Task: estimate the ML-r2SCAN result for Si₀.₈₁Sr₀.₁₉O₁.₂₅N₀.₃₇ glass (remark: a learned potential made the glass).
Answer: estimated bandgap energy with band tails included 3.53 eV

Q: What does ML-r2SCAN give for Sc₂O₃–MgO glass (39.9 mol% Sc₂O₃, 60.1 mol% MgO) (remark: a learned potential made the glass)?
A: The estimated bandgap energy with band tails included is 3.84 eV.

Q: What does ML-r2SCAN give for SiO₂–La₂O₃–Al₂O₃ glass (80.2 mol% SiO₂, 16.8 mol% La₂O₃, 3 mol% Al₂O₃) (remark: a learned potential made the glass)?
A: The estimated bandgap energy with band tails included is 4.52 eV.

Q: What does ML-r2SCAN give for Al₂O₃–Ta₂O₅–SiO₂–Y₂O₃ glass (35.3 mol% Al₂O₃, 25 mol% Ta₂O₅, 27.6 mol% SiO₂, 12.1 mol% Y₂O₃) (remark: a learned potential made the glass)?
A: The estimated bandgap energy with band tails included is 3.98 eV.

Task: estimate the ML-r2SCAN result for SiO₂–Y₂O₃–Al₂O₃–TiO₂ glass (49 mol% SiO₂, 23.1 mol% Y₂O₃, 16.8 mol% Al₂O₃, 11.2 mol% TiO₂) (remark: a learned potential made the glass).
Answer: estimated bandgap energy with band tails included 3.52 eV

Q: What does ML-r2SCAN give for amorphous Al63Si28Ti9 oxide (remark: a learned potential made the glass)?
A: The estimated bandgap energy with band tails included is 3.19 eV.

Q: What does ML-HSE06 give for Ge₄₇Te₂₀Se₃₃ glass (at.%) (remark: a learned potential made the glass)?
A: The estimated Eg (without band tails) is 1.55 eV.

Task: estimate the ML-HSE06 result for SiO₂–La₂O₃–Sc₂O₃ glass (78 mol% SiO₂, 15.2 mol% La₂O₃, 6.7 mol% Sc₂O₃) (remark: a learned potential made the glass).
Answer: estimated bandgap energy with band tails included 5.79 eV

Q: What does ML-r2SCAN give for SiO₂–Y₂O₃ glass (71 mol% SiO₂, 29 mol% Y₂O₃) (remark: a learned potential made the glass)?
A: The estimated bandgap energy with band tails included is 4.67 eV.

Task: estimate the ML-r2SCAN result for amorphous Pd50Si45Y5 oxide (remark: a learned potential made the glass).
Answer: estimated bandgap energy with band tails included 2.53 eV

Task: estimate the ML-r2SCAN result for Ta₂O₅–SiO₂–Y₂O₃–Al₂O₃ glass (24.6 mol% Ta₂O₅, 46.2 mol% SiO₂, 20.8 mol% Y₂O₃, 8.5 mol% Al₂O₃) (remark: a learned potential made the glass).
Answer: estimated bandgap energy with band tails included 4.04 eV

Task: estimate the ML-r2SCAN+D3 result for Ge₁₇As₈Te₁₂S₆₃ glass (at.%) (remark: a learned potential made the glass).
Answer: estimated Eg (without band tails) 1.93 eV

Task: estimate the ML-HSE06 result for Al₂O₃–Y₂O₃–SiO₂ glass (36.8 mol% Al₂O₃, 34.2 mol% Y₂O₃, 29.1 mol% SiO₂) (remark: a learned potential made the glass).
Answer: estimated bandgap energy with band tails included 5.41 eV

Q: What does ML-HSE06 give for amorphous Sc49Si43La8 oxide (remark: a learned potential made the glass)?
A: The estimated bandgap energy with band tails included is 5.58 eV.

Task: estimate the ML-HSE06 result for amorphous Sb62Al38 oxide (remark: a learned potential made the glass).
Answer: estimated bandgap energy with band tails included 3.77 eV

Q: What does ML-r2SCAN+D3 give for Si₂₇As₂₆Te₄₁Se₆ glass (at.%) (remark: a learned potential made the glass)?
A: The estimated Eg (without band tails) is 1.33 eV.

Q: What does ML-r2SCAN+D3 give for Ga₂₀As₄₆Se₈S₂₆ glass (at.%) (remark: a learned potential made the glass)?
A: The estimated Eg (without band tails) is 1.59 eV.

Task: estimate the ML-HSE06 result for Si₀.₄₅Ta₀.₃₁Ti₀.₂₄O₁.₃₄N₀.₅₅ glass (remark: a learned potential made the glass).
Answer: estimated bandgap energy with band tails included 3.16 eV

Task: estimate the ML-HSE06 result for amorphous Si53Al32Sc15 oxide (remark: a learned potential made the glass).
Answer: estimated bandgap energy with band tails included 5.63 eV

Task: estimate the ML-HSE06 result for amorphous As63Ti25Al12 oxynitride with 40% N (remark: a learned potential made the glass).
Answer: estimated bandgap energy with band tails included 2.79 eV

Task: estimate the ML-r2SCAN+D3 result for Si₁₃As₈Se₅₅S₂₄ glass (at.%) (remark: a learned potential made the glass).
Answer: estimated Eg (without band tails) 1.97 eV

Task: estimate the ML-HSE06 result for Si₀.₉₂Sr₀.₀₈O₁.₅₇N₀.₂₃ glass (remark: a learned potential made the glass).
Answer: estimated bandgap energy with band tails included 4.77 eV

Q: What does ML-HSE06 give for Mg₀.₅₄Si₀.₄₆O₀.₇₈N₀.₄₆ glass (remark: a learned potential made the glass)?
A: The estimated bandgap energy with band tails included is 3.99 eV.

Q: What does ML-r2SCAN give for SiO₂–Y₂O₃–Al₂O₃ glass (68.4 mol% SiO₂, 27 mol% Y₂O₃, 4.6 mol% Al₂O₃) (remark: a learned potential made the glass)?
A: The estimated bandgap energy with band tails included is 4.66 eV.

Q: What does ML-HSE06 give for amorphous Ge27Sb7Si13Te37Se16 (remark: a learned potential made the glass)?
A: The estimated Eg (without band tails) is 1.54 eV.

Q: What does ML-HSE06 give for Y₂O₃–MgO–SiO₂–TiO₂ glass (44.9 mol% Y₂O₃, 26.1 mol% MgO, 17.4 mol% SiO₂, 11.6 mol% TiO₂) (remark: a learned potential made the glass)?
A: The estimated bandgap energy with band tails included is 4.76 eV.

Task: estimate the ML-HSE06 result for amorphous Si95Y5 oxide (remark: a learned potential made the glass).
Answer: estimated bandgap energy with band tails included 6.26 eV

Q: What does ML-r2SCAN give for amorphous Si63Ti32Sc5 oxide (remark: a learned potential made the glass)?
A: The estimated bandgap energy with band tails included is 3.35 eV.

Task: estimate the ML-HSE06 result for SiO₂–Sc₂O₃–Al₂O₃–TiO₂ glass (73.1 mol% SiO₂, 15 mol% Sc₂O₃, 4.8 mol% Al₂O₃, 7.2 mol% TiO₂) (remark: a learned potential made the glass).
Answer: estimated bandgap energy with band tails included 4.98 eV

Q: What does ML-HSE06 give for Ga₁₅Ge₂₈As₂₆Se₃₁ glass (at.%) (remark: a learned potential made the glass)?
A: The estimated Eg (without band tails) is 1.79 eV.

Task: estimate the ML-r2SCAN result for amorphous Se61Sr39 oxynitride with 34% N (remark: a learned potential made the glass).
Answer: estimated bandgap energy with band tails included 2.49 eV

Q: What does ML-r2SCAN+D3 give for Ge₉Sb₂₇C₆₄ glass (at.%) (remark: a learned potential made the glass)?
A: The estimated Eg (without band tails) is 1.85 eV.